ML-r²SCAN gives InRu on amorphous ZrO2 (remark: a learned potential made the glass; this method failed a lab check) an effective workfunction Φ_eff of 3.97 eV.

ML-r2SCAN with HSE06's shift gives amorphous Ge31Te60Se9 (remark: a learned potential made the glass; this method failed a lab check) a predicted Eg (Tauc) of 0.58 eV.

ML-r2SCAN+rVV10 gives amorphous Se39Sb33Te20S8 (remark: a learned potential made the glass) a ΔE_form of -0.11 eV per atom.

ML-r2SCAN+rVV10 predicts that cubic ZnSe(110)/tetragonal YPO4(100) (remark: this method failed a lab check) has an interface separation energy of 0.63 J m⁻².

ML-r²SCAN predicts that the BaBe2(011) surface (No. 74) has a meta-GGA (r2SCAN) adsorption energy for *H of -0.69 eV.

ML-r²SCAN gives Rb2CeGe3O9 (No. 215) a K0 of 90 GPa.

ML-HSE predicts that francium astatide (FrAt) (No. 225) has an electronic part of the relative permittivity (εel) of 3.15.

ML-r2SCAN+rVV10 with HSE06 band edges gives the Bi(0001)/Hf-terminated SrHfO3(101) interface an n-type barrier height of 3.20 eV.

ML-r²SCAN predicts that Rh4V5Ge (No. 123) has a rigidity modulus of 97 GPa.

ML-r²SCAN predicts that the Ti3Te(01-15) surface (No. 155) has a meta-GGA (r2SCAN) adsorption energy for *F of -3.02 eV.

ML-r2SCAN+rVV10 with HSE06 band edges gives substitutional Eu on the In site (Eu_{In}) in InAlSb2 (No. 160) (remark: further charges may be stable) an acceptor ionization energy (0/-) of 0.35 eV.

ML-r2SCAN+rVV10 predicts that Cd2Cu4W3Se12 (No. 71) has a me* of 1.59 m0.

ML-r²SCAN gives amorphous Al0.85Sc0.15O1.5 (remark: a learned potential made the glass) an energy of formation per atom of -3.20 eV per atom.

ML-r²SCAN gives Cs3TlTe2O8 (P-3m1) a hole effective mass of 2.74 m0.

ML-r2SCAN+D4 predicts that the Zr3Te(100) surface (No. 82) has an E_vac − EF of 3.33 eV.

ML-r2SCAN+rVV10 gives GaTeSF5 (No. 11) a predicted band gap of 3.51 eV.